Estimated by a model fitted to DFT

* monoclinic HfO2, Fe_Hf-Ni_i complex: surrogate HSE06 (remark: shallow levels aren't counted) +2/+1 thermodynamic level (from VBM) 1.3 eV
* zincite (ZnO), Sc_Zn-F_i complex: ML-estimated HSE06 (remark: shallow levels aren't counted) thermodynamic +1/0 level above the valence band 0.09 eV
* α-quartz SiO2, Be on Si's site next to interstitial O: surrogate HSE06 (remark: shallow levels aren't counted) energy of the 0/-1 transition above the valence band top 2.65 eV
* zinc-blende GaAs, complex of boron at a gallium site and bromine substituting for arsenic: ML-predicted HSE06 (remark: shallow levels aren't counted) (+2/0) level measured from the valence band maximum 0.94 eV
* germanium, extra, interstitial F atom beside a B_Ge substitution: estimated HSE06 (remark: shallow levels aren't counted) 0/-2 thermodynamic level (from VBM) 0.58 eV
* wurtzite GaN, Mn_Ga substitutional defect in the first coordination shell of substitutional Zr on the Ga site: ML-HSE06 (remark: shallow levels aren't counted) ε(+2/+1) referenced to the valence band edge 0.41 eV
* alpha-Al2O3 (R-3c), C on Al's site next to Si on O's site: ML-estimated HSE06 (remark: shallow levels aren't counted) +7/+5 charge-state transition energy above the VBM 0.67 eV
* molybdenite (MoS2) (P63/mmc), Sc-on-Mo substitution next to Li substituting for Mo: ML-predicted HSE06 (remark: shallow levels aren't counted) ε(-2/-3) above the valence band maximum 1.02 eV